Every entry in this file is a machine-learned estimate of what the listed functional would return, not a calculated or measured result. Some random noise has been added.

The table lists the ML-predicted r2SCAN bulk-to-interface transfer energy (dopant energy at the best interface site minus that in the semiconductor) for an interface between NiSi2 (fluorite type) and Ge(111) containing a single Mo interstitial (remark: an idealized interface) as -4.0 eV.
Estimated dopant segregation energy for the Ru interstitial at the boundary between SiGe(001) and a film of Sb (remark: an idealized interface) (ML-predicted r2SCAN): -1.28 eV.
Method: ML-predicted r2SCAN; property: segregation energy (best interface site versus semiconductor bulk, negative values favour pile-up); structure: substitutional Sb on the Si site where PdSi meets Si(110) (remark: an idealized interface); value: -1.1 eV.
The ML-predicted r2SCAN result for the minimum segregation energy (interface minus semiconductor interior, at the most favourable site) of the C interstitial at the interface between amorphous Dy0.6Hf0.4O1.7 and SiGe3(001) (remark: an idealized interface; a learned potential made the glass) is -1.52 eV.
Evaluating the segregation energy (negative when the best interface site is more stable than a site inside the semiconductor) for the amorphous Hf0.7Ga0.3O1.85/SiGe3(001) heterointerface hosting Ag at an interstitial site (remark: an idealized interface; a learned potential made the glass) with ML-predicted r2SCAN gives about -1.32 eV.
As for Y2In on Si(111) with Sb on the Si sublattice at the interface (remark: an idealized interface), the interface segregation energy (lowest-energy interface site minus semiconductor bulk site) with ML-predicted r2SCAN comes out at about -0.52 eV.
Entry for interstitial H at the boundary between Si(111) and a film of Al (fcc) (remark: an idealized interface): ML-predicted r2SCAN interface segregation energy (lowest-energy interface site minus semiconductor bulk site) = -0.9 eV.
Checked the ML-predicted r2SCAN segregation energy (best interface site versus semiconductor bulk, negative values favour pile-up) for an extra Cr atom between lattice sites at the boundary between Ge(001) and a film of PtAl2 (relaxed from COD 9009032) (remark: an idealized interface) and got -2.9 eV.
Within the ML-predicted r2SCAN approximation, the solute segregation energy (energy with the dopant at its preferred interface site less that with it in the semiconductor) for Te occupying one Si site sitting between the LaB6 film and the Si(111) surface (remark: an idealized interface) takes the value about -1.9 eV.
